Learned estimates of DFT results for real and hypothetical materials (not first-principles results).

1. K2CuBr3 in Pnma: ML-r²SCAN+rVV10 lattice vibrational free energy at 50 K 17.2 meV/atom
2. Au₂Zn₃ in I4/mmm, #139: ML-r²SCAN lattice vibrational free energy at 50 K 18.4 meV/atom
3. CaSi₂ in Fd3̄m, #227: ML-r²SCAN lattice vibrational free energy at 50 K 41.4 meV/atom
4. Cs₂MgS₄Si in Fddd, #70: ML-r²SCAN+rVV10 lattice vibrational free energy at 50 K 37.8 meV/atom
5. cementite-type PPd₃: ML-r²SCAN lattice vibrational free energy at 50 K 30.8 meV/atom
6. Cd₂Nb₂O₇ in Ima2, #46: ML-r²SCAN lattice vibrational free energy at 50 K 58.7 meV/atom
7. AsBiTe₃ in P2₁/m, #11: ML-r²SCAN+rVV10 lattice vibrational free energy at 50 K 14.5 meV/atom
8. Bi₆O₂₁RaRu₄ in Cmme, #67: ML-r²SCAN lattice vibrational free energy at 50 K 56.6 meV/atom
9. CaCrO₄ in P2₁/c, #14: ML-r²SCAN lattice vibrational free energy at 50 K 73.6 meV/atom
10. As2S3 in P-1: ML-r²SCAN+rVV10 lattice vibrational free energy at 50 K 37.4 meV/atom
11. H₁₀O₆Sr₁₄U in C2/m, #12: ML-r²SCAN+rVV10 lattice vibrational free energy at 50 K 65.4 meV/atom
12. Ag₂BaO₁₂V₄ in P4/nbm, #125: ML-r²SCAN lattice vibrational free energy at 50 K 66.5 meV/atom
13. Cd₉Mo₃O₂₇Sc₄Y₂ in P3̄m1, #164: ML-r²SCAN lattice vibrational free energy at 50 K 59.0 meV/atom
14. Lu2AlZn6GaO12 in P21: ML-r²SCAN lattice vibrational free energy at 50 K 63.7 meV/atom
15. CdNi4O5 in C2/m: ML-r²SCAN+U lattice vibrational free energy at 50 K 56.3 meV/atom
16. O₁₂SY₆ in R3̄, #148: ML-r²SCAN lattice vibrational free energy at 50 K 68.8 meV/atom